Predictions of a model fitted to DFT for materials that may not exist:

When the point defect Hᵢ in TiZrSr₂O₆ (Fm-3m) is calculated with ML-r2SCAN with HSE06 band edges (remark: further charges may be stable), the transition level ε(+/0) measured from the VBM is 3.81 eV.
We ran ML-HSE06 on the point defect V(O) in TaLi₄Sb₃O₁₂ (R3) (remark: further charges may be stable) and found that its transition level ε(+/0) measured from the VBM is 2.97 eV.
When the point defect Sb(Ge) in kesterite ZnAg₂GeSe₄ is calculated with ML-r2SCAN with HSE06 band edges (remark: further charges may be stable), the transition level ε(+/0) measured from the VBM is 0.91 eV.
When the point defect Yb(La) in LaOF (P4/nmm) is calculated with ML-r2SCAN with HSE06 band edges (remark: further charges may be stable), the transition level ε(+/0) measured from the VBM is 1.01 eV.